Estimates for ideal, clean interfaces

Calculations on Fm-3m Ca(111) on Fm-3m YP(100) with ML-r2SCAN+rVV10 yield a work of separation of 1.1 J/m².